According to ML-r²SCAN, La9BaNaO15 (R3c) has a r2SCAN band gap without spin-orbit coupling of 4.0 eV.
According to ML-r²SCAN, Au2NbCr (P4/mmm) has a minimum unscreened plasma frequency of 3.5 eV.